Surrogate-model predictions

formula, method, remark, result
Ti4O5(001) (I4/m) on top of CdS(10-10) (P6_3mc), ML-estimated r²SCAN+rVV10, this method failed a lab check: work of separation, interface separation energy 0.99 J/m^2
Rh(111)/rutile-structured SiO2(110), ML-estimated r²SCAN+rVV10, this method failed a lab check: a work of adhesion's change between two substrates, work of interfacial separation per unit area 0.95 J/m^2
Pt2Si(112) (I4/mmm) on top of Co2FeAl(100) (Fm-3m), ML-estimated r²SCAN+rVV10, -, interface separation energy 3.79 J/m^2
Pt3Si(110) (C2/m) on top of IrO2(101) (P4_2/mnm), ML-estimated r²SCAN+rVV10, -, interface separation energy 2.78 J/m^2
Mg(10-10) (P6_3/mmc) on top of AlN(0001)B (P6_3mc), ML-estimated r²SCAN+rVV10, this method failed a lab check: work of separation, interface separation energy 2.23 J/m^2
Zr3AlN(021) (Cmcm) on top of ZrO2(110) (Fm-3m), ML-estimated r²SCAN+rVV10, this method failed a lab check: work of separation, interface separation energy 2.73 J/m^2
DyH2(111) (Fm-3m) on top of InSe(0001) (P-6m2), ML-estimated r²SCAN+rVV10, this method failed a lab check: work of separation, interface separation energy 0.74 J/m^2
TbTe(100) (Fm-3m) on top of ZnAl2Te4(100) (I-4), ML-estimated r²SCAN+rVV10, this method failed a lab check: work of separation, interface separation energy 0.54 J/m^2
Cu3Sn(001) (Pmmn) on top of NbAs2(20-1) (C2/m), ML-estimated r²SCAN+rVV10, -, interface separation energy 1.64 J/m^2
TiC(100) (Fm-3m) on top of TiRe(100) (Pm-3m), ML-estimated r²SCAN+rVV10, -, interface separation energy 6.48 J/m^2
V2AlC(0001) (P6_3/mmc) on top of GaP(111)B (F-43m), ML-estimated r²SCAN+rVV10, this method failed a lab check: work of separation, interface separation energy 3.83 J/m^2
Ga2Te5(101) (I4/m) on top of Sr2Sn(001) (Pnma), ML-estimated r²SCAN+rVV10, -, interface separation energy 1.22 J/m^2
Tc(10-10) (P6_3/mmc) on top of Cr5B3(001) (I4/mcm), ML-estimated r²SCAN+rVV10, -, interface separation energy 5.92 J/m^2
InP(110) (F-43m) on top of XeF4(10-2) (P2_1/c), ML-estimated r²SCAN+rVV10, -, interface separation energy 2.12 J/m^2
Ni3N(11-21) (P6_322) on top of TeO2(100) (P4_12_12), ML-estimated r²SCAN+rVV10, this method failed a lab check: work of separation, interface separation energy 1.07 J/m^2
Pnnm RuSb2(101) on Pm-3m Mg3NF3(100), ML-estimated r²SCAN+rVV10, -, interface separation energy 0.83 J/m^2
Pm-3m TiRe(110) on Fm-3m TiN(100), ML-estimated r²SCAN+rVV10, -, interface separation energy 3.05 J/m^2
Im-3m Li(100) on Ibam SiS2(010), ML-estimated r²SCAN+rVV10, this method failed a lab check: work of separation, interface separation energy 0.46 J/m^2
DyH2(111) (Fm-3m) on top of RbLuSe2(0001) (R-3m), ML-estimated r²SCAN+rVV10, this method failed a lab check: work of separation, interface separation energy 0.16 J/m^2
Pm-3m ZrRu(100) on Fd-3m Ge(110), ML-estimated r²SCAN+rVV10, this method failed a lab check: work of separation, interface separation energy 4.19 J/m^2
Im-3m K(110) on Fd-3m LuRh2(100), ML-estimated r²SCAN+rVV10, -, interface separation energy 1.27 J/m^2
PdGa(111) (P2_13) on top of La2O2Se(0001) (P-3m1), ML-estimated r²SCAN+rVV10, this method failed a lab check: work of separation, interface separation energy 1.29 J/m^2
P63/mmc Tc(10-11) on P6/mmm YSi2(10-11), ML-estimated r²SCAN+rVV10, -, interface separation energy 3.75 J/m^2
Au(110) (Fm-3m) on top of V3Ge(110) (Pm-3n), ML-estimated r²SCAN+rVV10, -, interface separation energy 4.23 J/m^2